Estimated by a model fitted to DFT

Within ML-estimated r2SCAN+rVV10, Pbca PdS2(001) on P4/nmm AgLaOS(001) is found to have an interfacial work of separation of 0.96 J/m².
Fm-3m ScSe(100) on P4/mmm BaNb4O6(001) was studied in ML-estimated r2SCAN+rVV10, where its interfacial work of separation equals 1.32 J/m².
Within ML-estimated r2SCAN+rVV10, a magnesium metagermanate (110)/tetragonal germanium dioxide (100) stack is found to have an interfacial work of separation of 0.97 J/m².
Within ML-estimated r2SCAN+rVV10, a palladium(100)/Cu3Sn(021) stack is found to have an interfacial work of separation of 3.51 J/m².
Within ML-estimated r2SCAN+rVV10, a FeCo(110)/V3B2(201) stack is found to have an interfacial work of separation of 5.36 J/m².
Within ML-estimated r2SCAN+rVV10, cadmium(0001) on a Si-terminated cobalt monosilicide (111) substrate (remark: this method has passed no lab check, and failed one on pairs that react) is found to have an interfacial work of separation of 1.85 J/m².
Be(0001) on N-ended MoN(11−20) (δ-MoN structure) was studied in ML-estimated r2SCAN+rVV10 (remark: this method has passed no lab check, and failed one on pairs that react), where its interfacial work of separation equals 2.45 J/m².
a zirconium diboride (11-20)/ScPt3(100) stack was studied in ML-estimated r2SCAN+rVV10, where its interfacial work of separation equals 4.31 J/m².
a magnesium(0001)/Mo3Ga(110) stack was studied in ML-estimated r2SCAN+rVV10, where its interfacial work of separation equals 2.72 J/m².
an YAg(110)/Pd5B2(100) stack was studied in ML-estimated r2SCAN+rVV10, where its interfacial work of separation equals 3.61 J/m².
Within ML-estimated r2SCAN+rVV10, titanium(0001) on a Ru-terminated ruthenium monosilicide (111) substrate (remark: this method has passed no lab check, and failed one on pairs that react) is found to have an interfacial work of separation of 5.08 J/m².
F-43m NiMnSb(110) on Pm-3m KMgF3(100) was studied in ML-estimated r2SCAN+rVV10 (remark: this method failed a lab check: work of separation), where its interfacial work of separation equals 0.55 J/m².
Within ML-estimated r2SCAN+rVV10, Cmcm InI(010) on Imm2 SrSi6N8(100) is found to have an interfacial work of separation of 1.07 J/m².
a tungsten diboride (0001)/Nb2B3(010) stack was studied in ML-estimated r2SCAN+rVV10, where its interfacial work of separation equals 4.85 J/m².
Within ML-estimated r2SCAN+rVV10, P63/mmc Mg(0001) on R-3m CuGaO2(01-12) (remark: this method failed a lab check: work of separation) is found to have an interfacial work of separation of 0.91 J/m².
a Co2MnAl(110)/V2MoO8(010) stack was studied in ML-estimated r2SCAN+rVV10 (remark: this method failed a lab check: work of separation), where its interfacial work of separation equals 2.75 J/m².
an indium(I) iodide (001)/zinc metavanadate (001) stack was studied in ML-estimated r2SCAN+rVV10, where its interfacial work of separation equals 0.37 J/m².
a gadolinium scandate (001)/beryllium sulfide (110) stack was studied in ML-estimated r2SCAN+rVV10, where its interfacial work of separation equals 1.45 J/m².
Within ML-estimated r2SCAN+rVV10, tantalum(110) on a Si-terminated lanthanum oxyorthosilicate (010) substrate (remark: this method failed a lab check: a work of adhesion's change between two substrates) is found to have an interfacial work of separation of 1.38 J/m².
Within ML-estimated r2SCAN+rVV10, P63mc CdS(10-10) on Fm-3m NaBr(100) is found to have an interfacial work of separation of 0.3 J/m².
Within ML-estimated r2SCAN+rVV10, aluminum(111) on a B-terminated titanium diboride (0001) substrate (remark: this method has passed no lab check, and failed one on pairs that react) is found to have an interfacial work of separation of 3.44 J/m².
a ruthenium(0001)/diplatinum silicide (101) stack was studied in ML-estimated r2SCAN+rVV10, where its interfacial work of separation equals 3.52 J/m².
Within ML-estimated r2SCAN+rVV10, a platinum silicide (100)/Bi4O7(100) stack (remark: this method failed a lab check: work of separation) is found to have an interfacial work of separation of 2.36 J/m².
a Cu2ZnSiTe4(001)/copper gallium oxide (01-12) stack was studied in ML-estimated r2SCAN+rVV10, where its interfacial work of separation equals 0.65 J/m².
Within ML-estimated r2SCAN+rVV10, a PaAs2(001)/barium molybdate (001) stack (remark: this method failed a lab check: work of separation) is found to have an interfacial work of separation of 1.34 J/m².
Fd-3m YPt2(100) on I4/mcm Mo2B(001) was studied in ML-estimated r2SCAN+rVV10, where its interfacial work of separation equals 3.94 J/m².
a Pt2Ge3(100)/bismuth oxytelluride (101) stack was studied in ML-estimated r2SCAN+rVV10 (remark: this method failed a lab check: work of separation), where its interfacial work of separation equals 1.22 J/m².
a thorium(100)/titanium nitride (100) stack was studied in ML-estimated r2SCAN+rVV10, where its interfacial work of separation equals 1.96 J/m².
a gold(100)/SrMg(100) stack was studied in ML-estimated r2SCAN+rVV10, where its interfacial work of separation equals 3.11 J/m².
Within ML-estimated r2SCAN+rVV10, Pm-3m ZrRh3(110) on Fm-3m LaMg3(110) is found to have an interfacial work of separation of 3.87 J/m².
Within ML-estimated r2SCAN+rVV10, a Co2AlSi2(11-20)/rubidium bromide (100) stack (remark: this method failed a lab check: work of separation) is found to have an interfacial work of separation of 0.3 J/m².
Within ML-estimated r2SCAN+rVV10, an Y2BiO2(101)/hafnium ditelluride (0001) stack is found to have an interfacial work of separation of 0.73 J/m².